Rough figures, taken from calculations and perturbed at random

When Zr on Hf's site next to interstitial H in monoclinic HfO2 is calculated with approximate HSE06, the binding energy in the neutral charge state is 0.89 eV.

We ran approximate HSE06 on the Zr_In-F_i complex in bixbyite In2O3 (remark: F_i can rearrange into a lower defect) and found that its binding energy (positive if they attract) (between neutral defects) is 2.16 eV.

We ran approximate HSE06 on a complex of a C_Si substitution and P in place of one Si atom in 3C-SiC and found that its energy lowering upon pairing, C_Si(0) + P_Si(+1) → C_Si–P_Si(+1) is -0.01 eV.

We ran approximate HSE06 on a complex of fluorine on the nitrogen site and an indium atom occupying a gallium site in wurtzite GaN and found that its energy released by the reaction F_N(0) + In_Ga(0) → F_N–In_Ga(0) is 1.18 eV.

We ran approximate HSE06 on the Ti-on-Al substitution immediately neighbouring Ge substituting for Al in alpha-Al2O3 and found that its complex binding energy with E_F at the valence band's top is -0.47 eV.

We ran approximate HSE06 on a nearest-neighbor pair of a H interstitial and C replacing a B atom in cubic BN and found that its binding energy with the Fermi level at the valence band's top is -0.69 eV.

We ran approximate HSE06 on Mg on the Hf sublattice directly beside substitutional Sr on the Hf site in Hf0.5Zr0.5O2 in hafnia's polar orthorhombic form, with Hf and Zr in alternate (001) planes (remark: the host may rearrange around Mg_Hf(0)) and found that its binding energy for all-neutral constituents is 1.58 eV.

When the Mg_Zn-F_i pair in crystalline InGaZnO4, with Ga and Zn ordered in rows is calculated with approximate HSE06 (remark: Mg_Zn–F_i can rearrange into a lower defect; F_i can rearrange into a lower defect), the charge-conserving binding energy for Mg_Zn(0) + F_i(+2) → Mg_Zn–F_i(+2) is 0 eV.

We ran approximate HSE06 on the Ge-on-Zr substitution next to substitutional Hf on the Zr site in monoclinic ZrO2 (space group P21/c) and found that its energy released by the reaction Ge_Zr(0) + Hf_Zr(0) → Ge_Zr–Hf_Zr(0) is 0.17 eV.

We ran approximate HSE06 on the Al_Ti-Mg_Ti pair in antiferrodistortive SrTiO3 (remark: sensitive to the host's soft mode; the perfect host can distort, which the reference lacks; the host may rearrange around Al_Ti–Mg_Ti(0); the host may rearrange around Mg_Ti(0)) and found that its fixed-charge binding energy for Al_Ti(0) + Mg_Ti(0) → Al_Ti–Mg_Ti(0) is -0.08 eV.

When P on Si's site next to interstitial Si in c-Si is calculated with approximate HSE06 (remark: P_Si–Si_i(-1) has rearranged away from the named sites), the defect-pair binding energy for P_Si(+1) + Si_i(-1) + e⁻ → P_Si–Si_i(-1) is 1.68 eV.

When a complex of Ga at an As site and interstitial H in zinc-blende GaAs is calculated with approximate HSE06, the binding energy, neutral complex from neutral partners is 2.46 eV.

We ran approximate HSE06 on a complex of a Zn atom occupying a Ga site and a Li atom at an interstitial site in beta-Ga2O3 (space group C2/m) and found that its E_B (neutral) is 4.03 eV.

We ran approximate HSE06 on the nearest-neighbour configuration of a single N atom replacing O and Al occupying one Si site in α-quartz SiO2 and found that its binding energy (positive if they attract) (between neutral defects) is 1.22 eV.

When Ga on Mg's site next to Na on Mg's site in MgO (space group Fm-3m) is calculated with approximate HSE06, the binding energy for E_F pinned at the valence band's top is -0.3 eV.

We ran approximate HSE06 on Si on C's site next to Sn on C's site in cubic diamond (C) and found that its binding energy evaluated at the valence band's top is -0.47 eV.